ScPt3(111) (Pm-3m) on top of NaYS2(0001) (R-3m) by ML-r²SCAN+rVV10 (remark: this method failed a lab check) → work of separation 0.6 J/m²
YOF(0001) (R-3m) on top of CuAlTe2(110) (I-42d) by ML-r²SCAN+rVV10 (remark: this method failed a lab check) → work of separation 0.5 J/m²
MgO(100) (Fm-3m) on top of Ta3N5(110) (Cmcm) by ML-r²SCAN+rVV10 (remark: this method failed a lab check) → work of separation 1.1 J/m²
CaGeN2(001) (I-42d) on top of Cs2S(100) (Pnma) by ML-r²SCAN+rVV10 (remark: this method failed a lab check) → work of separation 0.7 J/m²
Pnma LaLuO3(001) on Fm-3m NaCl(110), fit 3 by ML-r²SCAN+rVV10 (remark: this method failed a lab check) → work of separation 1.0 J/m²
Li2Se(110) (Fm-3m) on top of CsS(011) (Immm) by ML-r²SCAN+rVV10 (remark: this method failed a lab check) → work of separation 0.3 J/m²
PbTiO3(100) (P4mm) on top of SiO2(100) (I-42d) by ML-r²SCAN+rVV10 (remark: this method failed a lab check) → work of separation 2.3 J/m²
TiS3(10-1) (P2_1/m) on top of Sr3GeO(100) (Pnma) by ML-r²SCAN+rVV10 (remark: this method failed a lab check) → work of separation 1.5 J/m²